| Compound | Symmetry | Functional | Reflectivity for light of wavelength 450 nm [%] |
|---|---|---|---|
| AlMn₃Y₂ | R3̄m, no. 166 | ML-DFT (r2SCAN) | 46.9 |
| Ni₁₈AlSr₃As₂ | P3̄m1, no. 164 | ML-DFT (r2SCAN) | 54.6 |
| Rh₂MoTi₆ | C2/m, no. 12 | ML-DFT (r2SCAN) | 56.6 |
| Ba2BiGaO6 | Fm-3m | ML-DFT (r2SCAN) | 15.3 |
| V₂Mn₇Mg₇ | I4/m, no. 87 | ML-DFT (r2SCAN) | 55.6 |
| FeRh4Si2 | R-3m | ML-DFT (r2SCAN) | 52.5 |
| AuAg₄NiZn₂ | Cmcm, no. 63 | ML-DFT (r2SCAN) | 64.1 |
| Pt₃Ca₈As | R3̄m, no. 166 | ML-r²SCAN+rVV10 | 32.9 |
| GaSrPt₂La | I4̄m2, no. 119 | ML-DFT (r2SCAN) | 40.6 |
| Sn₃RhAu₁₂ | Pmmm, no. 47 | ML-DFT (r2SCAN) | 58.9 |
| Rh₃IrZn₄ | P4/mmm, no. 123 | ML-DFT (r2SCAN) | 50.3 |
| Sn₄Ba₂P | I4/mmm, no. 139 | ML-r²SCAN+rVV10 | 52.1 |
| GdCu3Ni2 | P-62m | ML-DFT (r2SCAN) | 56.0 |
| PdBa₂Ge | P2₁/m, no. 11 | ML-DFT (r2SCAN) | 39.3 |
| Au₃Ni₂Ge | Fd3̄m, no. 227 | ML-DFT (r2SCAN) | 53.0 |
| Sn₂Al₂Ca | I4/mmm, no. 139 | ML-DFT (r2SCAN) | 62.6 |
| Ir₃PdY₂Si₄ | P4̄m2, no. 115 | ML-DFT (r2SCAN) | 41.2 |
| Fe3Mo9Ir8 | F-43c | ML-DFT (r2SCAN) | 63.1 |
| Hf2Sc3SnPt3Rh3 | P4/mmm | ML-DFT (r2SCAN) | 36.0 |
| Ga₂Ru₄Y₂Ba | C2/m, no. 12 | ML-DFT (r2SCAN) | 52.8 |
| Fe₆Ga₃AlBe₆Mn | Amm2, no. 38 | ML-DFT (r2SCAN) | 48.6 |
| Rh₁₃Ga₆Sc₃Y₃La | P4/mmm, no. 123 | ML-DFT (r2SCAN) | 42.2 |
| WVNb₁₄ | P4/mmm, no. 123 | ML-DFT (r2SCAN) | 56.0 |
| Co₂LaBAs | I4mm, no. 107 | ML-DFT (r2SCAN) | 41.6 |